Learned estimates of DFT results for known or invented materials (not first-principles results).

orthorhombic Na<sub>2</sub>PtO<sub>2</sub>(001)/GaSe(0001) (P6<sub>3</sub>/mmc) interface by ML-r2SCAN+rVV10 with HSE06 band edges => valence band offset ΔE<sub>v</sub> (positive if lower in GaSe) 0.90 eV
yttrium monosilicide (YSi) in Cmcm, (010)-oriented surface by ML-RPBE => RPBE adsorption energy of O -1.61 eV
Fr5InTe4 in I222 by ML-r2SCAN+rVV10 => formation energy per atom -1.08 eV atom⁻¹
P-3m1 PdTe2(0001) on Fm-3m LaS(100) by ML-r2SCAN+rVV10 (remark: this method failed a lab check) => work of interfacial separation 1.37 J m⁻²